Q: What does ML-r2SCAN+rVV10 give for amorphous Nb$_{14}$Zr$_{8.3}$Ta$_{7.4}$O$_{70.2}$ (remark: a learned potential made the glass)?
A: The density is 5.46 g cm⁻³.

Q: What does ML-r2SCAN with hybrid band edges give for amorphous Ta0.9Sr0.1O1.71N0.43 on monolayer WSe2 (remark: a learned potential made the glass; this method failed a lab check)?
A: The conduction band offset (CBO, Ta$_{0.9}$Sr$_{0.1}$O$_{1.71}$N$_{0.43}$ relative to WSe$_{2}$) is 0.33 eV.

Q: What does ML-r2SCAN give for rhombohedral CoGa$_{3}$B$_{4}$O$_{12}$ (R-3, no. 148)?
A: The heat of formation is -2.24 eV/atom.

Q: What does ML-r2SCAN give for trigonal gadolinium gallium garnet (P31m, no. 157)?
A: The incompressibility is 172 GPa.

Q: What does ML-r2SCAN+rVV10 give for amorphous Mg$_{34.7}$In$_{8.3}$Sn$_{3.2}$O$_{53.7}$ (remark: a learned potential made the glass)?
A: The energy of formation is -2.50 eV/atom.

Q: What does ML-HSE06 give for amorphous Al62Si20Ta18 oxide (remark: a learned potential made the glass)?
A: The predicted bandgap energy with band tails included is 5.11 eV.

Task: estimate the ML-r2SCAN+rVV10 result for amorphous (Si$_{0.58}$Zr$_{0.42}$)O$_{2}$ (remark: a learned potential made the glass).
Answer: energy of formation -3.22 eV/atom

Q: What does ML-r2SCAN give for the Re$_{3}$Mn/amorphous HfO$_{2}$ interface (remark: a learned potential made the glass)?
A: The unrelaxed W$_{sep}$ is 2.85 J m⁻².